Estimates for ideal, clean interfaces

When tetragonal TiAl3(112) on cubic ScPd3(111) is calculated with ML-estimated r²SCAN+rVV10, the interfacial work of separation is 3.77 J/m².
We ran ML-estimated r²SCAN+rVV10 on Pb(111) on HfC(001) (rock salt structure) (remark: this method has passed no lab check, and failed one on pairs that react) and found that its interfacial work of separation is 1.42 J/m².
When delafossite PtCoO2(0001) on rhombohedral Y2C(10-14) is calculated with ML-estimated r²SCAN+rVV10, the interfacial work of separation is 4.85 J/m².
We ran ML-estimated r²SCAN+rVV10 on tetragonal Nb4N5(100) on hexagonal TiSe(10-10) and found that its interfacial work of separation is 1.64 J/m².
When rhombohedral Sb2TeSe2(0001) on InSe(0001) (P6_3/mmc) is calculated with ML-estimated r²SCAN+rVV10, the interfacial work of separation is 0.28 J/m².
We ran ML-estimated r²SCAN+rVV10 on cubic LaMg(110) on antifluorite Rh2P(110) and found that its interfacial work of separation is 3.56 J/m².
When P4/nmm InBi(001) on Pnma SrRuO3(010) is calculated with ML-estimated r²SCAN+rVV10, the interfacial work of separation is 0.8 J/m².
We ran ML-estimated r²SCAN+rVV10 on face-centered cubic Au(100) on pyrochlore Bi2Ru2O7(100) and found that its interfacial work of separation is 1.25 J/m².